1. AlGaN (50% Al)/InGaN (37.5% In) on a (10$\bar{1}$0) Al$_{0.35}$Ga$_{0.65}$N substrate: ML-HSE06+SOC estimated band gap of In$_{0.375}$Ga$_{0.625}$N 1.9 eV
2. AlGaAs (12.5% Al)/GaP on a (110) In$_{0.125}$Ga$_{0.875}$P substrate: ML-HSE06+SOC estimated band gap of GaP 2.2 eV
3. AlPSb (37.5% Sb)/InAlP (37.5% In) on a (001) In$_{0.125}$Ga$_{0.875}$As substrate: ML-HSE06+SOC estimated band gap of In$_{0.375}$Al$_{0.625}$P 2.0 eV
4. AlAsP (62.5% P)/InAs on a (001) In$_{0.375}$Al$_{0.625}$As substrate: ML-HSE06+SOC estimated band gap of InAs 0.35 eV
5. Ge/ZnSeTe (18.75% Te) on a (001) Si$_{0.25}$Ge$_{0.75}$ substrate: ML-HSE06+SOC estimated band gap of ZnSe$_{0.8125}$Te$_{0.1875}$ 1.9 eV
6. MgSTe (56.25% Te)/MgSTe (62.5% Te) on a (001) InP$_{0.6875}$Sb$_{0.3125}$ substrate: ML-HSE06+SOC estimated band gap of MgS$_{0.375}$Te$_{0.625}$ 2.7 eV
7. Al$_{0.0625}$Ga$_{0.9375}$P$_{0.375}$Sb$_{0.625}$/InAlAs (75% In) on a (001) In$_{0.235}$Ga$_{0.765}$As substrate: ML-HSE06+SOC estimated band gap of In$_{0.75}$Al$_{0.25}$As 0.9 eV
8. GaAsP (25% P)/In$_{0.1875}$Al$_{0.5625}$Ga$_{0.25}$As on a (001) GaAs substrate: ML-HSE06+SOC estimated band gap of In$_{0.1875}$Al$_{0.5625}$Ga$_{0.25}$As 1.8 eV
9. GaAsP (18.75% P)/In$_{0.8125}$Ga$_{0.1875}$As$_{0.5}$P$_{0.5}$ on a (001) In$_{0.625}$Al$_{0.375}$As substrate: ML-HSE06+SOC estimated band gap of In$_{0.8125}$Ga$_{0.1875}$As$_{0.5}$P$_{0.5}$ 0.9 eV
10. GaAs0.125P0.875/AlAs0.4375P0.5625 on GaAs0.34P0.66(110): ML-HSE06+SOC estimated band gap of AlAs$_{0.4375}$P$_{0.5625}$ 2.0 eV
11. GaAs0.875P0.125/GaAs0.75Sb0.25 on In0.625Al0.375P(001): ML-HSE06+SOC estimated band gap of GaAs$_{0.75}$Sb$_{0.25}$ 0.9 eV
12. In$_{0.4375}$Al$_{0.4375}$Ga$_{0.125}$As/Zn$_{0.25}$Cd$_{0.1875}$Mg$_{0.5625}$Se on a (001) Zn$_{0.625}$Cd$_{0.375}$Se substrate: ML-HSE06+SOC estimated band gap of Zn$_{0.25}$Cd$_{0.1875}$Mg$_{0.5625}$Se 2.7 eV
13. AlAsP (31.25% P)/InAlP (31.25% In) on a (001) AlAs substrate: ML-HSE06+SOC estimated band gap of In$_{0.3125}$Al$_{0.6875}$P 2.1 eV
14. GeSn (9.375% Sn)/AlAs on a (001) AlAs$_{0.875}$P$_{0.125}$ substrate: ML-HSE06+SOC estimated band gap of AlAs 1.9 eV
15. GaAsP (12.5% P)/AlAs on a (110) GaAs substrate: ML-HSE06+SOC estimated band gap of AlAs 2.0 eV
16. In$_{0.4375}$Al$_{0.5625}$As$_{0.375}$Sb$_{0.625}$/GaSb on a (110) InAs substrate: ML-HSE06+SOC estimated band gap of GaSb 0.61 eV
17. In$_{0.5625}$Al$_{0.1875}$Ga$_{0.25}$As/InAlAs (50% In) on a (001) InP substrate: ML-HSE06+SOC estimated band gap of In$_{0.5}$Al$_{0.5}$As 1.4 eV
18. InGaP (25% In)/In$_{0.375}$Ga$_{0.625}$As$_{0.4375}$P$_{0.5625}$ on a (001) GaAs substrate: ML-HSE06+SOC estimated band gap of In$_{0.375}$Ga$_{0.625}$As$_{0.4375}$P$_{0.5625}$ 1.5 eV
19. ZnSe/AlAs on a (001) InP substrate: ML-HSE06+SOC estimated band gap of AlAs 1.7 eV
20. In0.4375Al0.125Ga0.4375As/In0.875Al0.125P on InP(001): ML-HSE06+SOC estimated band gap of In$_{0.875}$Al$_{0.125}$P 1.6 eV
21. Zn$_{0.875}$Mg$_{0.125}$S$_{0.0625}$Te$_{0.9375}$/In$_{0.0625}$Ga$_{0.9375}$As$_{0.3125}$Sb$_{0.6875}$ on a (001) In$_{0.125}$Al$_{0.875}$Sb substrate: ML-HSE06+SOC estimated band gap of In$_{0.0625}$Ga$_{0.9375}$As$_{0.3125}$Sb$_{0.6875}$ 0.22 eV
22. InP0.9375Sb0.0625/Al0.6875Ga0.3125As on InP(001): ML-HSE06+SOC estimated band gap of Al$_{0.6875}$Ga$_{0.3125}$As 1.6 eV
23. In$_{0.125}$Al$_{0.8125}$Ga$_{0.0625}$As$_{0.1875}$P$_{0.8125}$/GaAsP (56.25% P) on a (110) GaAs substrate: ML-HSE06+SOC estimated band gap of GaAs$_{0.4375}$P$_{0.5625}$ 1.7 eV
24. AlGaN (12.5% Al)/InAlN (6.25% In) on a (10$\bar{1}$0) In$_{0.25}$Al$_{0.75}$N substrate: ML-HSE06+SOC estimated band gap of In$_{0.0625}$Al$_{0.9375}$N 4.6 eV